Ca2YSbO6 (space group No. 29) was studied in ML-HSE06 with spin-orbit coupling where it matters, over all directions, where its me* equals 0.53 m_0.

Within ML-r2SCAN meta-GGA, K2CdSr2O4 (space group No. 12) is found to have a me* of 0.47 m_0.

NaZnF4 (space group No. 14) was studied in ML-r2SCAN meta-GGA, where its me* equals 5.8 m_0.

Within ML-r2SCAN meta-GGA, Ca2Pt2SeSO12 (space group No. 160) is found to have a me* of 2.07 m_0.

Within ML-r2SCAN meta-GGA, Ga3Al5N8 (space group No. 217) is found to have a me* of 0.29 m_0.

Within ML-r2SCAN meta-GGA, HfSnC6 (space group No. 186) is found to have a me* of 0.65 m_0.

Within ML-r²SCAN+rVV10, Ga7AlN8 (space group Cmc21) is found to have a me* of 0.212 m_0.

CdIn2GeP4 (space group No. 31) was studied in ML-r²SCAN+rVV10, where its me* equals 0.102 m_0.

HfNBr (space group R-3) was studied in ML-r²SCAN+rVV10, where its me* equals 1.01 m_0.

NH4Br (space group No. 139) was studied in ML-r²SCAN+rVV10, where its me* equals 0.38 m_0.

BaTi4O9 (space group No. 59) was studied in ML-r2SCAN meta-GGA, where its me* equals 2.47 m_0.

Within ML-r2SCAN meta-GGA, InBa3RhO6 (space group No. 167) is found to have a me* of 0.47 m_0.